Estimates for ideal, clean interfaces

ML-estimated r2SCAN+rVV10 gives the NbGe2(10-11)/La2O2Se(0001) interface (remark: this method failed a lab check: work of separation) an ideal work of separation of 1.11 J/m2.
ML-estimated r2SCAN+rVV10 predicts that the N-terminated TaN(0001) (tungsten carbide type)/Pt(111) interface (remark: this method has passed no lab check, and failed one on pairs that react) has an ideal work of separation of 2.45 J/m2.